Learned estimates of DFT results:

Compound  Space group  System  Theory  Result
(1 1 2) Ca26Ag3Ge12Ir14Pd6 surface  No. 71  -  ML-r2SCAN  surface energy 1.0 J m-2
Nb2RhIn2  P4/mbm  (201) surface  ML-r2SCAN  work function 4.3 eV
Ti2SnTeO8  No. 65  -  ML-r2SCAN+U  electron effective mass m* 1.2 m0
Ni3PtO6  R3  -  ML-r2SCAN+U  K0 203 GPa